- melt-quenched amorphous aluminum hafnium zirconium oxide (Hf/(Al+Hf+Zr) = 0.34, Zr/(Al+Hf+Zr) = 0.26): ML-r2SCAN+rVV10 (remark: a learned potential made the glass) Young's modulus E 148 GPa
- amorphous Ti43Hf30La27 oxide: ML-r2SCAN+rVV10 (remark: a learned potential made the glass) Young's modulus E 112 GPa
- melt-quenched amorphous TaBSrON (21.2 at.% Ta, 7 at.% B, 5 at.% Sr, 63.5 at.% O and 3.3 at.% N): ML-r2SCAN+rVV10 (remark: a learned potential made the glass) Young's modulus E 79 GPa
- amorphous Hf51B25Si13Zr11 oxide: ML-r2SCAN+rVV10 (remark: a learned potential made the glass) Young's modulus E 110 GPa
- melt-quenched amorphous Te-As-Se (38 at.% As and 14 at.% Se, balance Te): ML-r2SCAN+rVV10 (remark: a learned potential made the glass) Young's modulus E 18 GPa
- amorphous Sn81As19 oxide: ML-r2SCAN+rVV10 (remark: a learned potential made the glass) Young's modulus E 110 GPa
- melt-quenched amorphous silicon barium oxide (Si0.87Ba0.13O1.87): ML-r2SCAN+rVV10 (remark: a learned potential made the glass) Young's modulus E 59 GPa
- melt-quenched amorphous indium gallium germanium oxide (Ga/(In+Ga+Ge) = 0.28, Ge/(In+Ga+Ge) = 0.12): ML-r2SCAN+rVV10 (remark: a learned potential made the glass) Young's modulus E 106 GPa
- amorphous Al62Na14B12Ba12 oxide: ML-r2SCAN+rVV10 (remark: a learned potential made the glass) Young's modulus E 78 GPa
- amorphous In59Si26Ga15 oxide: ML-r2SCAN+rVV10 (remark: a learned potential made the glass) Young's modulus E 96 GPa
- melt-quenched amorphous SiCaON (31.8 at.% Si, 3.9 at.% Ca, 57.9 at.% O and 6.4 at.% N): ML-r2SCAN+rVV10 (remark: a learned potential made the glass) Young's modulus E 80 GPa
- melt-quenched amorphous hafnium boron zirconium oxide (B/(Hf+B+Zr) = 0.34, Zr/(Hf+B+Zr) = 0.24): ML-r2SCAN+rVV10 (remark: a learned potential made the glass) Young's modulus E 117 GPa
- melt-quenched amorphous SiBAlON (32.1 at.% Si, 4.2 at.% B, 1.5 at.% Al, 41.1 at.% O and 21.1 at.% N): ML-r2SCAN+rVV10 (remark: a learned potential made the glass) Young's modulus E 115 GPa
- a-Ni-Si-Ca (22 at.% Si and 20 at.% Ca, balance Ni): ML-r2SCAN (remark: a learned potential made the glass; the modulus is about 15% above a fully relaxed glass's) Young's modulus E 80 GPa
- amorphous Mg68Co25P7 oxide: ML-r2SCAN+rVV10 (remark: a learned potential made the glass) Young's modulus E 114 GPa
- melt-quenched amorphous Te-Sb-As-Ge (27 at.% Sb, 11 at.% As and 7 at.% Ge, balance Te): ML-r2SCAN+rVV10 (remark: a learned potential made the glass) Young's modulus E 21 GPa
- melt-quenched amorphous aluminum silicon oxide (Si/(Al+Si) = 0.32): ML-r2SCAN+rVV10 (remark: a learned potential made the glass) Young's modulus E 119 GPa
- amorphous Co77B19Ti4: ML-r2SCAN (remark: a learned potential made the glass; the modulus is about 15% above a fully relaxed glass's) Young's modulus E 177 GPa
- amorphous C52Ta41B7 oxide: ML-r2SCAN+rVV10 (remark: a learned potential made the glass) Young's modulus E 62 GPa
- a-Mg-B (14 at.% B, balance Mg, 2.306 g/cm3): ML-r2SCAN+rVV10 (remark: a learned potential made the glass) Young's modulus E 55 GPa
- melt-quenched amorphous aluminum silicon phosphorus lithium oxide (Si/(Al+Si+P+Li) = 0.16, P/(Al+Si+P+Li) = 0.13, Li/(Al+Si+P+Li) = 0.06): ML-r2SCAN+rVV10 (remark: a learned potential made the glass) Young's modulus E 108 GPa
- melt-quenched amorphous SiCaON (29.6 at.% Si, 10.4 at.% Ca, 40.8 at.% O and 19.2 at.% N): ML-r2SCAN+rVV10 (remark: a learned potential made the glass) Young's modulus E 104 GPa
- melt-quenched amorphous SiZrON (20.3 at.% Si, 16 at.% Zr, 45.9 at.% O and 17.8 at.% N): ML-r2SCAN+rVV10 (remark: a learned potential made the glass) Young's modulus E 120 GPa
- amorphous Ge22Ag69Ti9: ML-r2SCAN+rVV10 (remark: a learned potential made the glass) Young's modulus E 59 GPa